BaV13O18 (space group No. 2) | ML-r2SCAN+U | ε_∞ 8.5
AlCd2Se2S (space group No. 4) | ML-r2SCAN and r2SCAN+rVV10 | ε_∞ 5.92
Si3Ge9Se12S4 (space group C2) | ML-HSE06, on the structure from r2SCAN+rVV10 | ion-clamped dielectric constant from the HSE06 hybrid functional 7.88
C6H18F4GeP2 (space group P21/c) | ML-r2SCAN and r2SCAN+rVV10 | ε_∞ 2.40
C11H11NO5Zn (space group No. 4) | ML-HSE06 | ε_∞ 2.72
NaCr5Se8 (space group No. 12) | ML-r2SCAN | ε_elec from r2SCAN 11.4
NaBeAsPtSeS2 (space group P-1) | ML-r2SCAN and PBEsol+U | ε_∞ 9.4
LiBaHfSbO6 (space group P42/mmc) | ML-HSE06 | ε_∞ 3.82
Rb3K2PuO6 (space group No. 12) | ML-HSE06 | ε_∞ 3.14
KInSe2 (space group No. 122) | ML-HSE06 | ε_∞ 4.81
Mg7ZnPd3O14 (space group No. 15) | ML-r2SCAN | ε_elec from r2SCAN 4.80
Ga4AsP3 (space group No. 215) | ML-r2SCAN | ε_elec from r2SCAN 9.9
NaPO3 (space group No. 167) | ML-B3LYP | ε_∞ 2.19
GdI3 (space group No. 63) | ML-r2SCAN and r2SCAN+rVV10 | ε_∞ 5.02
RbNaZnSe2O4 (space group No. 47) | ML-r2SCAN | ε_∞ 3.02
Sr3YIrO6 (space group No. 167) | ML-HSE06 | ε_∞ 4.15
Ba2InNbO6 (space group No. 14) | ML-r2SCANh | ε_∞ 4.32
PbLaBiO6 (space group P312) | ML-HSE06 | ε_∞ 4.38
Li4Sr2MgC2N6 (space group No. 12) | ML-r2SCAN | ε_∞ 3.83
BeSiAs2 (space group No. 122) | ML-HSE06, on the structure from r2SCANh | ion-clamped dielectric constant from the HSE06 hybrid functional 9.2
TlY2BiO7 (space group No. 20) | ML-HSE06 | ε_∞ 4.66
BSiO4 (space group No. 14) | ML-r2SCAN and PBEsol+U | ε_∞ 2.49
Ba2Ag2SSeF2 (space group No. 99) | ML-r2SCAN | ε_∞ 4.93
TbVCu6Te2S5 (space group No. 11) | ML-r2SCAN | ε_elec from r2SCAN 9.7
Rh6VO4(PO4)5 (space group Amm2) | ML-r2SCAN | ε_elec from r2SCAN 5.29
Mg2WMoN4 (space group No. 187) | ML-r2SCAN | ε_∞ 10.7
Gd8BiB3O18 (space group No. 2) | ML-HSE06 | ε_∞ 3.87
TaRuP (space group F-43m) | ML-HSE06 | ε_∞ 16.4
SrLi2Mn2P2O13 (space group No. 143) | ML-HSE06 | ε_∞ 3.79
Na2TbWO4(PO4) (space group No. 73) | ML-r2SCAN | ε_elec from r2SCAN 2.78
Y4Tl3InC4F8 (space group No. 148) | ML-HSE06 | ε_∞ 5.34
Ag2P4WS8 (space group No. 10) | ML-r2SCAN | ε_elec from r2SCAN 6.94